Neural-network predictions for materials that may not exist (not simulated directly):

Hf6Mo2Ga in Immm / ML-r²SCAN / percentage of solar radiation absorbed by an opaque slab: 41 %
TiPd9Sb2 in P4/mmm / ML-r²SCAN / percentage of solar radiation absorbed by an opaque slab: 38 %
GaZrIn2 in Fmmm, orthorhombic / ML-r²SCAN / percentage of solar radiation absorbed by an opaque slab: 41 %
Cu16BiSb3Au20 in Pmmm, orthorhombic / ML-r²SCAN / percentage of solar radiation absorbed by an opaque slab: 27 %
ordered SrGa1.5In0.5Al2 in P-4m2, tetragonal / ML-r²SCAN / percentage of solar radiation absorbed by an opaque slab: 40 %
V2CuSb3 in P-4m2, tetragonal / ML-r²SCAN / percentage of solar radiation absorbed by an opaque slab: 49 %
LaAlPd2Rh8 in R3m, rhombohedral / ML-r²SCAN / percentage of solar radiation absorbed by an opaque slab: 29 %
Mg4NbPt5 in P4/mmm, tetragonal / ML-r²SCAN / percentage of solar radiation absorbed by an opaque slab: 32 %
CuAu6Ge in P63cm, hexagonal / ML-r²SCAN / percentage of solar radiation absorbed by an opaque slab: 29 %
Hf2Rh9As in P4/mmm, tetragonal / ML-r²SCAN / percentage of solar radiation absorbed by an opaque slab: 36 %
Co5Ga4 in I4/mmm, tetragonal / ML-r²SCAN / percentage of solar radiation absorbed by an opaque slab: 41 %
ScCo2B2 in I4/mmm, tetragonal / ML-r²SCAN / percentage of solar radiation absorbed by an opaque slab: 43 %
Sr3Cu3Si2Pd3 in Pm, monoclinic / ML-r²SCAN / percentage of solar radiation absorbed by an opaque slab: 44 %
La6As2Se3S in C2/m / ML-r²SCAN+rVV10 / percentage of solar radiation absorbed by an opaque slab: 54 %
NbCrPt in Cmme, orthorhombic / ML-r²SCAN / percentage of solar radiation absorbed by an opaque slab: 37 %
CaIr4Rh7 in I4/mcm, tetragonal / ML-r²SCAN / percentage of solar radiation absorbed by an opaque slab: 23 %
La2Cu3AuSe2 in Pmm2, orthorhombic / ML-r²SCAN / percentage of solar radiation absorbed by an opaque slab: 56 %
Hf5V5Pb4C6 in P-4m2, tetragonal / ML-r²SCAN / percentage of solar radiation absorbed by an opaque slab: 46 %
Y3Se4 in Cmmm, orthorhombic / ML-r²SCAN / percentage of solar radiation absorbed by an opaque slab: 66 %
TiAl2Cu6Ni3 in Immm, orthorhombic / ML-r²SCAN / percentage of solar radiation absorbed by an opaque slab: 37 %
RaIr4O8 in R-3m, rhombohedral / ML-r²SCAN / percentage of solar radiation absorbed by an opaque slab: 76 %
BaNi2Ge in Pmmn, orthorhombic / ML-r²SCAN / percentage of solar radiation absorbed by an opaque slab: 47 %
Pt3B7 in C2/m / ML-r²SCAN / percentage of solar radiation absorbed by an opaque slab: 48 %
Y4Si12Ag8IrPd3 in P2/m, monoclinic / ML-r²SCAN / percentage of solar radiation absorbed by an opaque slab: 42 %